crystal; symmetry; case; theory; remark; result
amorphous Ge0.27As0.24S0.49; -; -; ML-r²SCAN+rVV10; a learned potential made the glass; elastic modulus 23 GPa
(010) Rb2CdSiS4 surface; C2; -; ML-r²SCAN+rVV10; -; E_surf 0.3 J/m2
ScAlSb2; P-4m2; antimony monovacancy; ML-HSE06; further charges may be stable; transition level ε(0/1-) measured from the VBM 1.1 eV
(101) AgFeSiO4 surface; I-4; -; ML-r²SCAN+U+rVV10; -; E_vac − E_VBM 6.4 eV